Estimated by a model fitted to DFT

We ran surrogate r2SCAN+rVV10 on Fm-3m Cu(100) on P6/mmm BaAg5(10-10) and found that its work of separation is 2.35 J/m².

When I41/amd NbBO4 (100) grown on P63mc GaN (10-10) is calculated with surrogate r2SCAN+rVV10, the work of separation is 0.93 J/m².

When Fm-3m KF(100) on Pnma SrZrO3(010) is calculated with surrogate r2SCAN+rVV10, the work of separation is 0.77 J/m².

We ran surrogate r2SCAN+rVV10 on Fd-3m ZrMo2 (111) grown on P4/nmm CaHCl (001) (remark: this method failed a lab check: work of separation) and found that its work of separation is 0.62 J/m².

We ran surrogate r2SCAN+rVV10 on P-3m1 TiSe2(0001) on I41/amd GdVO4(100) (remark: this method failed a lab check: work of separation) and found that its work of separation is 0.33 J/m².

We ran surrogate r2SCAN+rVV10 on Fd-3m ScNi2 (111) grown on Fm-3m Xe (111) (remark: this method failed a lab check: work of separation) and found that its work of separation is 0.3 J/m².

We ran surrogate r2SCAN+rVV10 on P63/mmc K3P (0001) grown on P4/nmm LaSF (001) and found that its work of separation is 0.41 J/m².

When P42/mnm IrO2 (110) grown on P4/mmm K2PtCl4 (001) is calculated with surrogate r2SCAN+rVV10 (remark: this method failed a lab check: work of separation), the work of separation is 0.4 J/m².

When a film of Sr (001) on HfO2 (100) (polar orthorhombic hafnia structure) is calculated with surrogate r2SCAN+rVV10 (remark: this method failed a lab check: a work of adhesion's change between two substrates), the work of separation is 1.36 J/m².

When R-3m PdCoO2 (01-15) grown on I222 Ag2BaSnS4 (001) is calculated with surrogate r2SCAN+rVV10 (remark: this method failed a lab check: work of separation), the work of separation is 1.34 J/m².

We ran surrogate r2SCAN+rVV10 on Im-3m W (111) grown on Pnma Pt3Ge2 (100) and found that its work of separation is 4.55 J/m².

We ran surrogate r2SCAN+rVV10 on Fm-3m YSe(100) on Pm-3m HfIr3(100) and found that its work of separation is 3.57 J/m².

When a film of Co (0001) on NiSi (210) (MnP structure) is calculated with surrogate r2SCAN+rVV10 (remark: this method has passed no lab check, and failed one on pairs that react), the work of separation is 3.54 J/m².

We ran surrogate r2SCAN+rVV10 on Cmmm Ta5B6(010) on P6/mmm SrPd5(10-10) and found that its work of separation is 4.55 J/m².

When Pna21 CdP2 (100) grown on I41/a SrMoO4 (001) is calculated with surrogate r2SCAN+rVV10, the work of separation is 0.59 J/m².

We ran surrogate r2SCAN+rVV10 on Fd-3m YPt2 (110) grown on P63/mcm Ti5Si3 (10-11) and found that its work of separation is 4.04 J/m².

When F-43m BeS (110) grown on Pna21 MgSiN2 (010) is calculated with surrogate r2SCAN+rVV10, the work of separation is 1.02 J/m².

When a film of Mg (0001) on B-terminated MoB2 (0001) (rhombohedral MoB2 structure) is calculated with surrogate r2SCAN+rVV10 (remark: this method has passed no lab check, and failed one on pairs that react), the work of separation is 2.89 J/m².

When Fm-3m YSb(100) on F-43m InP(100) is calculated with surrogate r2SCAN+rVV10 (remark: this method failed a lab check: work of separation), the work of separation is 1.23 J/m².

When I-43d Cu15Si4(110) on R-3m NaTlO2(10-14) is calculated with surrogate r2SCAN+rVV10 (remark: this method failed a lab check: work of separation), the work of separation is 1.4 J/m².

When Fd-3m LuRh2 (100) grown on Cmcm YSi (001) is calculated with surrogate r2SCAN+rVV10, the work of separation is 3.21 J/m².

When Fm-3m Ag(100) on Pm-3m ZrRu(110) is calculated with surrogate r2SCAN+rVV10, the work of separation is 2.79 J/m².

When Fm-3m ThN(100) on P42/mnm MgH2(100) is calculated with surrogate r2SCAN+rVV10 (remark: this method failed a lab check: work of separation), the work of separation is 1.08 J/m².

When Pt(001) on HfSi2(101) (C49 structure) is calculated with surrogate r2SCAN+rVV10 (remark: this method has passed no lab check, and failed one on pairs that react), the work of separation is 4.87 J/m².